ML estimates:

ML-DFT (r2SCAN) gives CuPdBaSi(01-12) [R3m] an E<sub>ad</sub> of N using r²SCAN of -0.60 eV.
an ML model of the study of adsorption in HSE06 (starting from r²SCAN's structures) predicts that Pt<sub>3</sub>Ag<sub>2</sub>Li<sub>3</sub>(1 1 1) [Fm-3m] has a CH<sub>3</sub> adsorption energy (HSE06) of 0.41 eV.
an ML model of the study of adsorption in HSE06+D4 (starting from r²SCAN's structures) predicts that CaSiO<sub>3</sub>(1 0 1) [Pnma] has a HSE06+D4 adsorption energy of fluorine of 0.95 eV.
an ML model of the study of adsorption in HSE06 (starting from r²SCAN+rVV10's structures) gives Pt<sub>3</sub>Sc(1 1 0) [Pm-3m] a CO adsorption energy (HSE06) of -1.96 eV.
an ML model of the study of adsorption in HSE06 (starting from r²SCAN's structures) gives InGe<sub>3</sub>N<sub>3</sub>(10-14) [R-3] an E<sub>ads</sub>(H) from HSE06 of -0.66 eV.
an ML model of the study of adsorption in HSE06 (starting from r²SCAN+rVV10's structures) predicts that ordered Hf<sub>0.5</sub>Zr<sub>0.5</sub>O<sub>2</sub>(0 0 1) [I4<sub>1</sub>/a] has an E<sub>ads</sub>(H) from HSE06 of 0.97 eV.
ML-RPBE predicts that Al<sub>3</sub>Co<sub>2</sub>Lu<sub>3</sub>(0 1 1) [Cmcm] has an E<sub>ad</sub> of O using RPBE of -2.56 eV.
an ML model of the study of adsorption in HSE06+D4 (starting from r²SCAN+rVV10's structures) gives WYO<sub>4</sub>(0 1 0) [C2/c] a H<sub>2</sub>O adsorption energy (HSE06+D4) of -0.99 eV.
ML-DFT (r2SCAN) predicts that FeGaLi<sub>8</sub>(1 1 2) [P4mm] has a ΔE<sub>ads</sub>(N<sub>2</sub>) at the r²SCAN level of -1.42 eV.
ML-RPBE predicts that Pt<sub>3</sub>Co(1 1 1) [Pm-3m] has a ΔE<sub>ads</sub>(OH) at the RPBE level of 0.60 eV.
an ML model of the study of adsorption in HSE06+D4 (starting from r²SCAN's structures) predicts that Zn<sub>5</sub>Er<sub>2</sub>Ge<sub>3</sub>(1 0 0) [Pm] has a HSE06+D4 adsorption energy of oxygen of -1.58 eV.
ML-RPBE gives PdDyGe(0 0 1) [Pmc2<sub>1</sub>] a ΔE<sub>ads</sub>(CO) at the RPBE level of -1.00 eV.